| Compound | Symmetry | System | Theory | Result |
|---|---|---|---|---|
| La2Si2O7 | P-1 | - | ML-r²SCAN | B 105 GPa |
| triclinic Ca₂Be₃HgNiS₇ | P1 | - | ML-r²SCAN | Js 0.003 T |
| monoclinic Nb₂CuP | P2₁/m | - | ML-r2SCAN+rVV10 | compressional wave velocity 6.60 km s⁻¹ |
| rhombohedral SrBiGaTiO₆ | R3 | at 300 K | ML-r2SCAN+U+rVV10 | thermal diffusivity due to phonons 1.02 mm²/s |
| Sc6As5P | C2/m | - | ML-r2SCAN+rVV10 | daylight transmittance of a 10 nm film 31.8 % |
| In4ZrZn5 | P4/mmm | - | ML-r²SCAN | DOS at EF with SOC 0.340 per eV per atom |
| rhombohedral RaThP₂ | R-3m | - | ML-r2SCAN+rVV10 | predicted band gap in the presence of spin-orbit coupling 0.50 eV |
| O26H10Au4S4 | P-1 | - | ML-HSE | predicted smallest direct band-gap energy Eg,dir 2.80 eV |
| tetragonal ZrNbAl₂ | P4/mmm | - | ML-r²SCAN | smallest eigenvalue of the unscreened plasma frequency tensor 5.05 eV |
| Sr3Au4Cr7 | C2/m | - | ML-r²SCAN | ε″ (interband, 5 eV) 5.39 |
| Pm-3m KZnF3(100) on Fd-3m Si(100), fit 2 | - | - | ML-r2SCAN+rVV10 with HSE06 band edges | ΔEc (KZnF₃ relative to Si) 1.30 eV |
| hexagonal Mg₂Cu₃Ga | P6₃/mmc | - | ML-r²SCAN | CIELAB lightness 86.7 |
| triclinic MgAlO(AsO₄) | P-1 | at 300 K | ML-r²SCAN | CV 2.67 MJ/(m³ K) |
| monoclinic CoPd₆Au₂ | C2/m | - | ML-r²SCAN | predicted band gap in the presence of spin-orbit coupling 0.00 eV |
| monoclinic BaLa₂IrO₆ | P2₁/c | - | ML-r²SCAN | S-wave velocity VS 2.21 km s⁻¹ |
| rhombohedral Pb₃EuI₈ | R-3m | - | ML-r2SCAN+rVV10 | valence-band density-of-states effective mass 13.2 m_e |